Estimated by a model fitted to DFT

{"compound": "pyrite-type PdAs2 (111) deposited on trigonal BaMg2Bi2 (0001)", "method": "estimated r2SCAN+rVV10", "remark": "this method failed a lab check: work of separation", "work of separation [J/m²]": 1.41}
{"compound": "body-centered cubic W (110) deposited on cubic LaH2 (110)", "method": "estimated r2SCAN+rVV10", "work of separation [J/m²]": 1.91}
{"compound": "cubic TaC (100) deposited on tetragonal CaHI (001)", "method": "estimated r2SCAN+rVV10", "remark": "this method failed a lab check: work of separation", "work of separation [J/m²]": 0.36}
{"compound": "AlB2-type YbSi2 (11-20) deposited on orthorhombic Pd7Se4 (010)", "method": "estimated r2SCAN+rVV10", "work of separation [J/m²]": 2.68}